Estimated by a model fitted to DFT

polar orthorhombic HfO2, substitutional Ag on the Hf site with Li substituting for Hf as its nearest neighbour
functional: estimated HSE06
remark: shallow levels aren't counted
transition level below conduction band (-1/-2): 4.78 eV

3C-SiC, vacancy-mediated Mg_C (V_C partner) in the -4 charge state
functional: ML-predicted HSE06
kinetic barrier to long-range diffusion: 4.61 eV

β-Ga2O3, complex of Mo on the Ga sublattice and one Sr atom in place of a host Ga atom at nearest-neighbour separation
functional: surrogate HSE06
remark: shallow levels aren't counted
charge transition level (+1/0) below the conduction band minimum: 1.76 eV